Surrogate-model predictions

estimated r2SCAN+rVV10 run on cubic YSb(100) on top of cubic PbS(111) (remark: this method failed a lab check: work of separation) finished: separation work = 0.55 J m-2
estimated r2SCAN+rVV10 run on cubic MgIn2S4(100) on top of tetragonal NdSF(001) finished: separation work = 0.59 J m-2
estimated r2SCAN+rVV10 run on orthorhombic CrB4(001) on top of orthorhombic TaB(001) finished: separation work = 4.45 J m-2
estimated r2SCAN+rVV10 run on orthorhombic Cu3Al(001) on top of cubic FeNi3(111) finished: separation work = 4.06 J m-2
estimated r2SCAN+rVV10 run on hexagonal AuSn(10-11) on top of cubic PbF2(110) (remark: this method failed a lab check: work of separation) finished: separation work = 0.47 J m-2
estimated r2SCAN+rVV10 run on Pt(001) coating on MgB-terminated MgB2(10−14) (remark: this method has passed no lab check, and failed one on pairs that react) finished: ideal work of separation (W_sep) = 4.19 J m-2
estimated r2SCAN+rVV10 run on W(110) [Im-3m] on top of cubic HoTl(110) finished: separation work = 3.33 J m-2
estimated r2SCAN+rVV10 run on Fm-3m HfO2(111) on C2/m MgV2O6(10-1) finished: separation work = 0.76 J m-2
estimated r2SCAN+rVV10 run on cubic Cu(110) on top of rhombohedral Sb2Te3(0001) (remark: this method failed a lab check: work of separation) finished: separation work = 1.29 J m-2
estimated r2SCAN+rVV10 run on cubic SrPd2(111) on top of rhombohedral RbHoSe2(10-14) (remark: this method failed a lab check: work of separation) finished: separation work = 0.99 J m-2
estimated r2SCAN+rVV10 run on Sr(001) coating on corundum-type Ga2O3(0001) (remark: this method failed a lab check: a work of adhesion's change between two substrates) finished: ideal work of separation (W_sep) = 2.41 J m-2
estimated r2SCAN+rVV10 run on Re(0001) coating on GaPO4(01−12) (remark: this method failed a lab check: a work of adhesion's change between two substrates) finished: ideal work of separation (W_sep) = 1.54 J m-2
estimated r2SCAN+rVV10 run on Pm-3m SmRh(110) on Fm-3m Ni(110) finished: separation work = 3.62 J m-2
estimated r2SCAN+rVV10 run on tetragonal Ba4Sb2O(101) on top of hexagonal ZnO(10-10) finished: separation work = 1.34 J m-2
estimated r2SCAN+rVV10 run on I4/mmm BaO2(001) on Fm-3m HgF2(110) finished: separation work = 1.02 J m-2
estimated r2SCAN+rVV10 run on Ca(001) on ZrO2(001) (baddeleyite structure) (remark: this method failed a lab check: a work of adhesion's change between two substrates) finished: ideal work of separation (W_sep) = 1.67 J m-2